Throughout this document, values are a machine-learned model's estimates of what the named functional would produce, not calculations or measurements. Some random noise has been added.

If surrogate HSE is used for a pair made of a substitutional Al atom and a substitutional O atom (AlSi–OSi) in diamond cubic Si (Fd-3m, #227), the resulting binding energy (positive if they attract) (between neutral defects) is about 1.95 eV.
Our surrogate HSE estimate of the binding energy (positive if they attract) (between neutral defects) for the (Al_Ge–Fe_Si) defect complex in zinc-blende Si0.5Ge0.5 (ordered alloy structure) is 0.18 eV.
The surrogate HSE functional places the neutral-interstitial binding energy for a single Sc interstitial bound to a complex of one vacancy and two Sb on adjoining lattice sites in diamond cubic Si (Fd-3m) at 2.21 eV.
Q: What is the surrogate HSE interstitial trapping energy for the defect in diamond-cubic Ge (Fd-3m) made by adding interstitial vanadium to a monovacancy with three Al substituted in its first shell (remark: all defects neutral)? A: about 2.8 eV.
The surrogate HSE binding energy of the complex (isolated defects minus complex) for neutral defects for Sn on Si's site next to interstitial H in zinc-blende SiGe (F-43m, an ordered alloy) is 0.22 eV.
The surrogate HSE prediction for the binding energy (positive means attraction) for neutral defects of a carbon–gold defect pair (C_i–Au_Ge) in zinc-blende Si0.5Ge0.5 (F-43m, an ordered alloy) is 1.8 eV.
For interstitial Cr added to a vacancy with four P on neighbouring lattice sites in elemental silicon-I, surrogate HSE gives the attachment energy (one extra neutral interstitial joining a neutral cluster, positive if bound) as 2.38 eV.
